None of the values below was calculated or measured; each is a machine-learned estimate of what the named method would yield. Some random noise has been added.

In surrogate r2SCAN+rVV10, the relaxed separation work associated with Ir(111) on Nb2O5(110) with 8.2 Si atoms per square nanometre between them (remark: this method failed a lab check: a work of adhesion's change between two substrates) is 1.8 J/m².
If you need the pair binding energy (energy cost of separating the pair) for neutral pair from neutral constituents for P on N's site next to interstitial Cl in wurtzite AlN (P63mc), surrogate hybrid DFT (HSE06) gives 0.5 eV.
For the binding energy (positive if they attract) (between neutral defects) of a complex of a tin-site vacancy and the scandium interstitial in tetragonal SnO, surrogate hybrid DFT (HSE06) yields about 3.2 eV.
Estimated dopant segregation energy for a single Na interstitial sitting between the HfNi2Si2 film and the Si(111) surface (remark: an idealized interface) (surrogate DFT (r2SCAN)): -1.9 eV.
Surrogate hybrid DFT (HSE06) predicts the total binding energy (energy released on assembling the neutral cluster from isolated neutral defects) for the vacancy-dopant cluster PGeV in diamond cubic Si to be 1.8 eV.
Applied to substitutional silicon adjacent to substitutional tungsten in diamond-cubic germanium (Fd-3m, no. 227), surrogate hybrid DFT (HSE06) gives the binding energy (positive if they attract) (between neutral defects) as -0.2 eV.
In this work, the work of adhesion (energy per area to part the interface into relaxed surfaces, leaving the impurity where the energy is lower) for an interface holding 8.0e14 atoms/cm² of B between Ti(0001) and NbO(110) (remark: not checked against measurements) at the surrogate DFT (r2SCAN) level is 3.9 J/m².
In the case of a film of Ag(111) on IrO2(110) with 6.4e14 atoms/cm² of F at the interface (remark: not checked against measurements), the film-substrate work of separation (including relaxation, with the impurity remaining on the surface where it is more stable) from surrogate DFT (r2SCAN) is 1.6 J/m².
Surrogate DFT (r2SCAN) puts the segregation energy (final minus initial energy as the dopant leaves the semiconductor interior for the best interface site) for interstitial Zr sitting between the TiNi3 film and the Si(111) surface (remark: an idealized interface) at about -3.7 eV.
